Estimated by a model fitted to DFT

Ba3V2O8(0001) on top of Er2O2Se(0001) was studied in ML-predicted r2SCAN+rVV10, where its work of separation (WoS) equals 0.5 J/m².
the Mg(0001)/V2O5(001) interface was studied in ML-predicted r2SCAN+rVV10 (remark: this method failed a lab check: a work of adhesion's change between two substrates), where its interfacial cleavage energy equals 2.7 J/m².
BiGaO3(001) on top of Ta3N5(110) was studied in ML-predicted r2SCAN+rVV10, where its work of separation (WoS) equals 1.5 J/m².
trigonal GeO2(10-11) on top of CuInTe2(110) was studied in ML-predicted r2SCAN+rVV10, where its work of separation (WoS) equals 0.7 J/m².